crystal  theory  remark  electron barrier from the first layer into the second [eV]
Ba0.5Sr0.5HfO3/PbZrO3 on LaAl0.5Y0.5O3(001)  an ML model of a dielectric-dependent hybrid+SOC  this method failed a lab check  -1.4
β-Ga<sub>1.5</sub>Al<sub>0.5</sub>O<sub>3</sub>–β-AlGa<sub>0.5</sub>In<sub>0.5</sub>O<sub>3</sub> heterointerface grown on β-Al<sub>0.5</sub>Ga<sub>1.5</sub>O<sub>3</sub>(−201)  an ML model of a dielectric-dependent hybrid+SOC  this method failed a lab check  -0.1
LaGa0.75Sc0.25O3/K0.5Ag0.5TaO3 on LaGaO3(001)  an ML model of a dielectric-dependent hybrid+SOC  this method failed a lab check  -2.7
β-In<sub>0.25</sub>Al<sub>0.75</sub>GaO<sub>3</sub>–β-Al<sub>1.25</sub>In<sub>0.5</sub>Ga<sub>0.25</sub>O<sub>3</sub> heterointerface grown on β-Ga<sub>2</sub>O<sub>3</sub>(010)  an ML model of a dielectric-dependent hybrid+SOC  this method failed a lab check  -0.1
PbZrO<sub>3</sub>–Pb<sub>0.5</sub>Ba<sub>0.5</sub>SnO<sub>3</sub> heterointerface grown on YScO<sub>3</sub>(001)  an ML model of a dielectric-dependent hybrid+SOC  this method failed a lab check  -0.9
β-Al0.75Ga1.25O3/β-Al1.5Ga0.5O3 on β-Al0.5Ga1.5O3(010)  an ML model of a dielectric-dependent hybrid+SOC  this method failed a lab check  0.7
SrSn<sub>0.25</sub>Zr<sub>0.75</sub>O<sub>3</sub>–BaHf<sub>0.25</sub>Zr<sub>0.75</sub>O<sub>3</sub> heterointerface grown on KNbO<sub>3</sub>(001)  an ML model of a dielectric-dependent hybrid+SOC  this method failed a lab check  -0.9
β-YGaO<sub>3</sub>–β-Ga<sub>1.25</sub>Al<sub>0.75</sub>O<sub>3</sub> heterointerface grown on β-Al<sub>1.25</sub>Ga<sub>0.75</sub>O<sub>3</sub>(001)  an ML model of a dielectric-dependent hybrid+SOC  this method failed a lab check  -0.4
β-Ga<sub>1.25</sub>Al<sub>0.75</sub>O<sub>3</sub>–β-Ga<sub>1.5</sub>In<sub>0.5</sub>O<sub>3</sub> heterointerface grown on β-Al<sub>0.5</sub>Ga<sub>1.5</sub>O<sub>3</sub>(010)  an ML model of a dielectric-dependent hybrid+SOC  this method failed a lab check  -1.3
β-Al<sub>0.5</sub>In<sub>0.25</sub>Ga<sub>1.25</sub>O<sub>3</sub>–β-In<sub>0.5</sub>Al<sub>1.5</sub>O<sub>3</sub> heterointerface grown on β-Al<sub>0.5</sub>In<sub>0.25</sub>Ga<sub>1.25</sub>O<sub>3</sub>(010)  an ML model of a dielectric-dependent hybrid+SOC  this method failed a lab check  0.6
SrHfO3/KNbO3 on Ca0.5Pb0.5HfO3(001)  an ML model of a dielectric-dependent hybrid+SOC  this method failed a lab check  -3.0
SrZr0.5Sn0.5O3/LaAl0.5Sc0.5O3 on Ba0.5Sr0.5TiO3(001)  an ML model of a dielectric-dependent hybrid+SOC  this method failed a lab check  0.1
β-Al<sub>0.5</sub>In<sub>0.25</sub>Ga<sub>1.25</sub>O<sub>3</sub>–β-Ga<sub>1.5</sub>Al<sub>0.5</sub>O<sub>3</sub> heterointerface grown on β-Al<sub>0.25</sub>Ga<sub>1.75</sub>O<sub>3</sub>(010)  an ML model of a dielectric-dependent hybrid+SOC  this method failed a lab check  0.3
SrSn<sub>0.25</sub>Zr<sub>0.75</sub>O<sub>3</sub>–Ba<sub>0.5</sub>Ca<sub>0.5</sub>Zr<sub>0.25</sub>Hf<sub>0.75</sub>O<sub>3</sub> heterointerface grown on KTaO<sub>3</sub>(001)  an ML model of a dielectric-dependent hybrid+SOC  this method failed a lab check  -0.4
SrZrO<sub>3</sub>–AgSbO<sub>3</sub> heterointerface grown on BaZr<sub>0.75</sub>Sn<sub>0.25</sub>O<sub>3</sub>(001)  an ML model of a dielectric-dependent hybrid+SOC  this method failed a lab check  -3.7
LaGaO<sub>3</sub>–PbSn<sub>0.75</sub>Zr<sub>0.25</sub>O<sub>3</sub> heterointerface grown on Ba<sub>0.5</sub>Pb<sub>0.5</sub>Hf<sub>0.5</sub>Ti<sub>0.5</sub>O<sub>3</sub>(001)  an ML model of a dielectric-dependent hybrid+SOC  this method failed a lab check  -1.3
NaTaO<sub>3</sub>–Ag<sub>0.5</sub>K<sub>0.5</sub>SbO<sub>3</sub> heterointerface grown on KTaO<sub>3</sub>(001)  an ML model of a dielectric-dependent hybrid+SOC  this method failed a lab check  -2.4
β-In<sub>0.25</sub>Al<sub>0.75</sub>GaO<sub>3</sub>–β-In<sub>0.5</sub>Al<sub>0.5</sub>GaO<sub>3</sub> heterointerface grown on β-Al<sub>0.5</sub>Ga<sub>1.5</sub>O<sub>3</sub>(010)  an ML model of a dielectric-dependent hybrid+SOC  this method failed a lab check  -0.7
β-Al0.5In0.25Ga1.25O3/β-AlIn0.5Ga0.5O3 on β-Ga2O3(−201)  an ML model of a dielectric-dependent hybrid+SOC  this method failed a lab check  0.0
β-Ga<sub>1.5</sub>In<sub>0.5</sub>O<sub>3</sub>–β-Al<sub>0.75</sub>In<sub>0.5</sub>Ga<sub>0.75</sub>O<sub>3</sub> heterointerface grown on β-Al<sub>0.5</sub>In<sub>0.5</sub>GaO<sub>3</sub>(010)  an ML model of a dielectric-dependent hybrid+SOC  this method failed a lab check  0.4
β-Al<sub>0.75</sub>In<sub>0.5</sub>Ga<sub>0.75</sub>O<sub>3</sub>–β-Al<sub>0.25</sub>In<sub>0.5</sub>Ga<sub>1.25</sub>O<sub>3</sub> heterointerface grown on β-In<sub>0.25</sub>Ga<sub>1.75</sub>O<sub>3</sub>(−201)  an ML model of a dielectric-dependent hybrid+SOC  this method failed a lab check  -0.2
Ba<sub>0.5</sub>Pb<sub>0.5</sub>Hf<sub>0.25</sub>Ti<sub>0.75</sub>O<sub>3</sub>–BiIn<sub>0.25</sub>Sc<sub>0.75</sub>O<sub>3</sub> heterointerface grown on CaTiO<sub>3</sub>(001)  an ML model of a dielectric-dependent hybrid+SOC  this method failed a lab check  1.2
β-Ga<sub>0.75</sub>Al<sub>1.25</sub>O<sub>3</sub>–β-Ga<sub>1.5</sub>Al<sub>0.5</sub>O<sub>3</sub> heterointerface grown on β-Al<sub>0.25</sub>Ga<sub>1.75</sub>O<sub>3</sub>(−201)  an ML model of a dielectric-dependent hybrid+SOC  this method failed a lab check  -0.7
BaGe<sub>0.5</sub>Ti<sub>0.5</sub>O<sub>3</sub>–LaY<sub>0.75</sub>Al<sub>0.25</sub>O<sub>3</sub> heterointerface grown on LaScO<sub>3</sub>(001)  an ML model of a dielectric-dependent hybrid+SOC  this method failed a lab check  2.6